None of the values below was calculated or measured; each is a machine-learned estimate of what the named method would yield. Some random noise has been added.

Note that the ML-predicted r2SCAN segregation energy for the Cd (hcp)/Si(001) interface with an interstitial Zn atom (remark: an idealized interface) is -2.0 eV.
Estimated segregation energy (best interface site versus semiconductor bulk, negative values favour pile-up) for an interface between amorphous HfO2 and Si(001) containing an extra Pt atom between lattice sites (remark: an idealized interface; a learned potential made the glass) (ML-predicted r2SCAN): -0.56 eV.
Note that the ML-predicted r2SCAN energy of segregation (dopant at the optimal interface site minus dopant in the semiconductor) for a single Na interstitial at the VSi2/Ge(110) interface (remark: an idealized interface) is about -1.3 eV.
In the ML-predicted r2SCAN description of the As_Si substitutional defect at the interface that SiGe(001) forms with Cr (bcc) (remark: an idealized interface), the bulk-to-interface segregation energy is -0.9 eV.
Checked the ML-predicted r2SCAN dopant segregation energy (positive if the dopant prefers the semiconductor interior to every interface site) for the Ni interstitial at the interface of SiGe(110) with an overlayer of Ti (remark: an idealized interface) and got about -2.2 eV.
The ML-predicted r2SCAN interface segregation energy for C at a site normally held by Si at the interface of Pd3P on SiGe(001) (remark: an idealized interface) is -0.1 eV.
[ML-predicted r2SCAN] The segregation energy per dopant atom for the Ni_i defect at the interface of amorphous Hf2La2O7 on Si(001) (remark: an idealized interface; a learned potential made the glass) is about -0.1 eV.
Density functional theory with ML-predicted r2SCAN puts the bulk-to-interface transfer energy (dopant energy at the best interface site minus that in the semiconductor) for the Ta interstitial at an interface site in the Sc5Pb3/Ge(001) stack (remark: an idealized interface) at -2.7 eV.
The ML-predicted r2SCAN result for the bulk-to-interface segregation energy of the VGe2/Si(001) heterointerface hosting the Mo_i defect (remark: an idealized interface) is -1.2 eV.
The predicted dopant segregation energy for the Yb (fcc)/Si(111) heterointerface hosting the Be-on-Si substitution (remark: an idealized interface), using ML-predicted r2SCAN, is about -0.9 eV.
We report the ML-predicted r2SCAN bulk-to-interface segregation energy for the Co interstitial at the boundary between SiGe(001) and a film of V2Ga5 (relaxed from COD 9008112) (remark: an idealized interface) as -1.8 eV.
Result for the Sn-on-Ge substitution at the interface between Ru (hcp) and Ge(110) (remark: an idealized interface), ML-predicted r2SCAN level, dopant segregation energy (best interface site relative to the semiconductor interior, negative if the interface is preferred): -0.19 eV.
Based on ML-predicted r2SCAN, the dopant segregation energy (best interface site relative to the semiconductor interior, negative if the interface is preferred) for Sn on a host lattice site placed at the ErBi-on-Si(111) interface (remark: an idealized interface) is estimated at -0.8 eV.
When Sn at a site normally held by Ge at the interface between CoSi and Ge(111) (remark: an idealized interface) is treated with ML-predicted r2SCAN, the bulk-to-interface transfer energy (dopant energy at the best interface site minus that in the semiconductor) is -0.74 eV.
Within the ML-predicted r2SCAN approximation, the segregation energy per dopant atom for an interstitial Li atom at the buried interface of Zr2Cu (relaxed from COD 1524981)-covered Si(001) (remark: an idealized interface) takes the value -0.1 eV.
At the ML-predicted r2SCAN level, the energy of segregation (dopant at the optimal interface site minus dopant in the semiconductor) for H at an interstitial site at the boundary between Si(001) and a film of Ca5Ge3 (remark: an idealized interface) is -1.0 eV.
